Estimates for ideal, clean interfaces

Within ML-predicted r2SCAN+rVV10, a TaAs(101)/YCu5(11-21) stack is found to have an interface separation energy of 2.84 J m⁻². Within ML-predicted r2SCAN+rVV10, a Zr5Si3(10-10)/Nb3B4(001) stack is found to have an interface separation energy of 4.24 J m⁻². a CrB4(101)/Ho(10-10) stack was studied in ML-predicted r2SCAN+rVV10, where its interface separation energy equals 3.83 J m⁻². a Cu3Au(100)/BaZrN2(001) stack was studied in ML-predicted r2SCAN+rVV10 (remark: this method failed a lab check: work of separation), where its interface separation energy equals 1.06 J m⁻².